# A fitted model's guesses for real and hypothetical materials (not calculations)

With ML-r²SCAN+rVV10, we obtain for a film of hexagonal SrPd5 (0001) on hexagonal MoN (10-10) a ΔΦ (SrPd5 relative to MoN) of 0.64 eV.